Surrogate-model predictions

[surrogate HSE06] litharge-type SnO, Si occupying one O site and the Br-on-O substitution side by side: pair binding energy at total charge +5 = -0.25 eV
[ML-estimated HSE06] monoclinic HfO2, Mn in place of one Hf atom paired with S on the O site: energy released by the reaction Mn_Hf(-2) + S_O(0) → Mn_Hf–S_O(-2) = 0.94 eV